# Predictions of a model fitted to DFT for materials that may not exist (not simulated directly)

Task: estimate the ML-r2SCAN+rVV10 result for Ibam SiSe2(100) on Ibam Ba2ZnAs2(010) (remark: this method failed a lab check).
Answer: ideal work of separation 0.33 J/m^2

Q: What does ML-r2SCAN+rVV10 give for amorphous Al32Si48H20 at 2.855 g/cm³ (remark: a learned potential made the glass)?
A: The Young's modulus E is 153 GPa.

Q: What does ML-r2SCAN meta-GGA give for amorphous Si65Y25Al10 oxide (remark: a learned potential made the glass)?
A: The energy of formation is -3.15 eV per atom.

Q: What does ML-r2SCAN meta-GGA give for a (110)-oriented TmB2C2 surface [P4/mbm]?
A: The electron work function is 2.80 eV.

Task: estimate the ML-r2SCAN+rVV10 result for Fm-3m TiN(100) on C2/c Pd5B2(100) (remark: this method failed a lab check).
Answer: ideal work of separation 2.09 J/m^2

Q: What does ML-r2SCAN with HSE06 band edges give for a film of Zr$_{3}$Cu$_{4}$Si$_{2}$ on Si (110), with Te segregation (remark: this method failed a lab check)?
A: The Schottky barrier height for electrons is 0.18 eV.

Task: estimate the ML-r2SCAN with HSE06 band edges result for the $\mathrm{Ti_{Ta}}$ defect in Ta$_{2}$O$_{5}$ [C2/c, No. 15] (optimal growth conditions for forming the defect) (remark: further charges may be stable).
Answer: formation energy with the Fermi level at midgap 0.53 eV

Q: What does ML-r2SCAN, quasi-harmonic to first order give for Ti$_{4}$NbCo$_{5}$ [R$\bar{3}$m, No. 166]?
A: The direction-averaged linear expansion coefficient α$_{L}$(300 K) computed with the r2SCAN functional is 7.4 ppm/K.

Q: What does ML-r2SCAN+rVV10 give for the (010) surface of KSnSe3 [P-1]?
A: The IP is 4.82 eV.

Task: estimate the ML-r2SCAN+rVV10 result for monolayer MoSi2N4 on As(01-12).
Answer: energy per unit area to separate the interface into unrelaxed slabs 0.32 J/m^2

Task: estimate the ML-r2SCAN meta-GGA result for MoAl$_{3}$ [P6$_{3}$/mmc, No. 194].
Answer: electrical resistivity at 300 K 25.3 μΩ cm

Q: What does ML-r2SCAN meta-GGA give for Pd solute in Co at 450 K?
A: The free energy of grain boundary segregation is -0.32 eV.

Q: What does ML-r2SCAN meta-GGA give for La$_{2}$Ni$_{3}$Si$_{5}$ [Ibam, No. 72]?
A: The electrical resistivity at 300 K is 31.5 μΩ cm.

Q: What does ML-r2SCAN+rVV10 give for the diamond-type C (111)–Mg (0001) interface (remark: this method failed a lab check)?
A: The ideal work of separation is 0.93 J/m^2.

Q: What does ML-r2SCAN+rVV10 give for melt-quenched amorphous GaGeSe (atomic ratio Ga:Ge:Se = 22:41:37) (remark: a learned potential made the glass)?
A: The formation energy E$_{f}$ is -0.21 eV per atom.

Task: estimate the ML-HSE06+D3 result for CuWO3 [R-3].
Answer: E$_{form}$ -1.54 eV per atom

Task: estimate the ML-r2SCAN meta-GGA result for Bi solute in Mo at 800 K.
Answer: free energy of grain boundary segregation -1.61 eV

Task: estimate the ML-r2SCAN meta-GGA result for RbCdAlTe$_{3}$ [Amm2, No. 38].
Answer: B$_{0}$ 18.6 GPa

Q: What does ML-r2SCAN with HSE06 band edges give for a film of HfOs on O-terminated diamond (111) (remark: this method failed a lab check)?
A: The Schottky barrier height for electrons is 3.84 eV.

Q: What does ML-r2SCAN meta-GGA give for CoGaAs [R$\bar{3}$m, No. 166]?
A: The estimated bandgap energy is 0.00 eV.

Task: estimate the ML-r2SCAN meta-GGA result for YInN$_{2}$ [P$\bar{6}$m2, No. 187] (temperature: 300).
Answer: isotope-pure κ$_{ph}$ at T = 300 K, averaged over directions (BTE, r2SCAN) 33 W m-1 K-1

Q: What does ML-DFT (PBEsol) give for a (100) slab of Ca$_{2}$Cu$_{2}$Ge$_{3}$ [Cmcm, No. 63]?
A: The electron work function is 3.78 eV.

Task: estimate the ML-r2SCAN meta-GGA result for Sr solute in Pd at 800 K.
Answer: free energy of grain boundary segregation -1.01 eV

Task: estimate the ML-r2SCAN meta-GGA result for the neutral $\mathrm{V_{Al}}$ defect in Ca$_{2}$ScAlO$_{5}$ [Pnma, No. 62] (Al-rich regime).
Answer: E$_{form}$ 10.84 eV

Q: What does ML-r2SCAN+rVV10 give for Y3InSe2 [Immm]?
A: The estimated bandgap energy is 0.00 eV.

Q: What does ML-r2SCAN+rVV10 give for Tl$_{3}$MgCd$_{2}$Cl$_{9}$ [P$\bar{3}$m1, No. 164]?
A: The E$_{form}$ is -1.51 eV per atom.

Task: estimate the ML-r2SCAN meta-GGA result for the (110) surface of PtAl6 [Cmcm].
Answer: electron work function 4.22 eV

Task: estimate the ML-r2SCAN with HSE06 band edges result for the $\mathrm{In_{Ni}}$ defect in Mg$_{2}$NiO$_{3}$ [P$\bar{3}$m1, No. 164] (remark: further charges may be stable).
Answer: (+1/0) charge transition level above the VBM 4.40 eV

Task: estimate the ML-r2SCAN+rVV10 with HSE06 band edges result for the rhombohedral Al$_{2}$O$_{3}$ (0001)/KCl (100) heterojunction.
Answer: VBO (Al$_{2}$O$_{3}$ − KCl) 0.39 eV

Q: What does ML-r2SCAN meta-GGA give for largely disordered Sc$_{3}$Os on top of a-HfO$_{2}$ (remark: a learned potential made the glass)?
A: The work per unit area to separate the interface without relaxation is 4.39 J/m^2.

Q: What does ML-r2SCAN meta-GGA give for Y$_{3}$Zn$_{5}$Si [P$\bar{6}$2m, No. 189]?
A: The B$_{0}$ is 81 GPa.

Task: estimate the ML-r2SCAN meta-GGA result for dilute-limit Ni incorporation in Pd.
Answer: enthalpy of solution from the pure element 0.03 eV